Estimated by a model fitted to DFT

β-Ga2O3, complex of Br substituting for O and S substituting for O by ML-predicted HSE06 -> reaction energy gain for Br_O(+1) + S_O(0) → Br_O–S_O(+1) 0.06 eV
quartz (SiO2) in P3221, one H atom in an interstitial position with Ga at a site normally held by Si as its nearest neighbour by ML-predicted HSE06 (remark: shallow levels aren't counted) -> +1/0 level below the conduction band minimum 7.55 eV
baddeleyite (ZrO2), complex of substitutional Cd on the Zr sublattice and an extra, interstitial H atom by estimated HSE06 (remark: shallow levels aren't counted) -> E(-1/-3) − E_VBM 4.53 eV
α-SnO in P4/nmm, Be_Sn substitution paired with Ga replacing a Sn atom by surrogate HSE06 -> Fermi-level-dependent binding energy at the conduction band's bottom 0.03 eV
Al2O3 in C2/m, 0 state of Ru_i, θ-phase by ML-estimated r2SCAN -> rate-limiting migration barrier 0.63 eV
Si-I, Ag_Si-Ni_i pair by surrogate HSE06 (remark: shallow levels aren't counted) -> transition level for 0/-1 relative to the VBM 0.69 eV
wurtzite AlN in P63mc, interstitial K atom as a nearest neighbour of one C atom in place of a host Al atom by estimated HSE06 (remark: shallow levels aren't counted) -> thermodynamic 0/-1 level above the valence band 4.36 eV
2H-WSe2, Ge_W-W_Se complex by ML-predicted HSE06 -> binding energy (positive if they attract) (between neutral defects) 0.1 eV
diamond, Ge_C substitution next to an extra, interstitial F atom by ML-predicted HSE06 -> binding energy (positive if they attract) (between neutral defects) 0.41 eV
quartz-type GeO2, complex of an In_Ge substitution and substitutional Te on the O sublattice by estimated HSE06 (remark: shallow levels aren't counted) -> energy of the +1/0 transition above the valence band top 2.26 eV
In0.5Ga0.5As, with In and Ga in alternate (001) planes (the real alloy is mostly random), Te_As-Ti_In complex by estimated HSE06 -> binding energy of the complex formed via Te_As(+1) + Ti_In(+1) → Te_As–Ti_In(+2) -0.37 eV
o-HfO2 in Pca21, substitutional carbon on the oxygen sublattice paired with a chromium interstitial by ML-predicted HSE06 -> binding energy (positive if they attract) (C_O(+6) + Cr_i(+2) → C_O–Cr_i(+8)) -1.47 eV